## Ca4GeS5(110) surface in I4
ML-r²SCAN+rVV10 results
estimated gap at face: 2.43 eV

## La2OTe2(101) surface in Pnma
ML-r²SCAN+rVV10 results
estimated gap at face: 1.07 eV

## lead vanadium oxide (PbVO3) in P2_1/m, (11-1) surface
ML-r²SCAN+U results
estimated gap at face: 1.20 eV

## lanthanum scandium vanadium oxide (LaSc7V8O32) in Pmmn, (010) surface
ML-r²SCAN results
estimated gap at face: 2.75 eV

## As3SbSe6 in P21/m, (001) surface
ML-r²SCAN+rVV10 results
estimated gap at face: 0.61 eV

## K2Zr(NH2)6 in R-3, (11-20) surface
ML-r²SCAN results
estimated gap at face: 3.30 eV

## scandium thorium nitride (Sc2Th3N6) in R-3c, (0001) surface
ML-r²SCAN results
estimated gap at face: 1.52 eV

## beryllium tin fluoride (BeSnF6) in Pnma, (102) surface
ML-r²SCAN results
estimated gap at face: 4.48 eV